ML-HSE gives the (111) surface of RhMg3O6 (Ia-3) (from the bulk band edges) an ionization potential (IP) of 7.3 eV.
ML-HSE gives the (010) surface of Ca6YAlFe2O12 (Cm) (from the bulk band edges) an ionization potential (IP) of 5.3 eV.
ML-r²SCAN predicts that the (01-1) surface of Cu7CrTa2Te6Se4 (P-1) (from the bulk band edges) has an ionization potential (IP) of 4.7 eV.
ML-r²SCAN+rVV10 predicts that the (10-1) surface of InSb2Se4F (C2/m) (from the bulk band edges) has an ionization potential (IP) of 5.6 eV.
ML-r²SCAN+rVV10 gives the (110) surface of P2SeS2 (P21/c) (from the bulk band edges) an ionization potential (IP) of 5.8 eV.
ML-HSE gives the (1-21) surface of C30H32N6O2 (P-1) (from the bulk band edges) an ionization potential (IP) of 5.8 eV.
ML-HSE predicts that the (100) surface of ytterbium oxide (C2/m) (from the bulk band edges) has an ionization potential (IP) of 6.5 eV.
ML-r²SCAN gives the (01-12) surface of Y2Ac4O9 (P3221) (from the bulk band edges) an ionization potential (IP) of 4.5 eV.